Estimates, from a fitted model

# ML-estimated volume per atom [Å^3]; ML-estimated modulus of rigidity [GPa]; ML-estimated highest optical mode frequency [meV]
BaSrDy2O5 16.00 61 77.1
O6Cs21N4I3 [R3c] 37.0 5.7 66.5
RbH5S2N2O6 11.85 10 348
IBr6O2N5SF5 22.1 4.6 182
cubic AlOs4S8 [F-43m, No. 216] 16.75 62 62.7
RbAsH4NO3F 12.29 10 329
Rb2CdSi3S8 25.5 12 75.8
CsMgSbS4 [Pnma] 29.4 10 53.1
K4Sb2Br3O9F7 17.46 11 96.9
TaMnS3 18.24 39 47.5
ZnCu3SbO6F 11.45 48 93.6
Rb3Cd6Ga3P2Cl18 27.8 9 51.9
orthorhombic Hf2CuPO9 [Pbca, No. 61] 13.20 52 142
MnMo4Pd3O12 11.29 63 94.6
KZrSi2O7 13.90 49 137
Cu6H4Br5Mo2O4 16.81 13 224